Rough figures, taken from calculations and perturbed at random

approximate HSE06 predicts that Zr_i^+2 in MgO (rock-salt, unpaired electrons: 2) (remark: In r2SCAN a form with the displaced host atom further from the guest, or the host further rearranged, lies up to 0.6 eV below the lowest compact form; If the spin changes on the way, to 0 unpaired electrons, the barrier in r2SCAN could be as low as 0.55 eV; If the spin changes on the way, to 0 unpaired electrons, the barrier in HSE06 could be as low as 0.45 eV) has a hopping barrier for long-range diffusion (in all three dimensions) of 1.57 eV.